{"formula": "BeTe (beryllium telluride)", "sg": "P6_3mc, No. 186", "case": "nickel interstitial", "xc": "an ML model of the study of a defect (r²SCAN+rVV10, against HSE06's band edges)", "remark": "further charges may be stable", "defect's formation energy in mid-gap, under the growth that favours it [eV]": 2.01}
{"formula": "Al4As2Se3O15", "sg": "P1, No. 1", "case": "zirconium substituting for aluminum, at the chemical potential limit most favorable to the defect", "xc": "ML-r²SCAN+rVV10 with HSE06 band edges", "remark": "further charges may be stable", "formation energy with Fermi level in mid gap [eV]": 1.72}
{"formula": "NaKTe", "sg": "Pnma, No. 62", "case": "magnesium substituting for sodium, at the chemical potential limit most favorable to the defect", "xc": "ML-r²SCAN+rVV10 with HSE06 band edges", "remark": "further charges may be stable", "formation energy with Fermi level in mid gap [eV]": -0.25}
{"formula": "Bi2SiO5", "sg": "Cmc21", "case": "Bi vacancy, in the growth that favours it most", "xc": "ML-r²SCAN with HSE06 band edges", "remark": "further charges may be stable", "formation energy with Fermi level in mid gap [eV]": 2.51}
{"formula": "SnMg2Te3", "sg": "Cc, No. 9", "case": "antisite tin on the tellurium sublattice, at the chemical potential limit most favorable to the defect", "xc": "ML-r²SCAN+rVV10 with HSE06 band edges", "remark": "further charges may be stable", "formation energy with Fermi level in mid gap [eV]": 2.12}
{"formula": "KY3Cl10", "sg": "Fm-3m", "case": "Ba on Y's site, in the growth that favours it most", "xc": "ML-r²SCAN with HSE06 band edges", "remark": "further charges may be stable", "formation energy with Fermi level in mid gap [eV]": 0.81}
{"formula": "LiVO3", "sg": "P-1", "case": "Cu on Li's site, in the growth that favours it most", "xc": "ML-r²SCAN with HSE06 band edges", "remark": "further charges may be stable", "formation energy with Fermi level in mid gap [eV]": 0.06}
{"formula": "H3HfF7", "sg": "Cm", "case": "O on F's site, in the growth that favours it most", "xc": "ML-r²SCAN with HSE06 band edges", "remark": "further charges may be stable", "formation energy with Fermi level in mid gap [eV]": 1.67}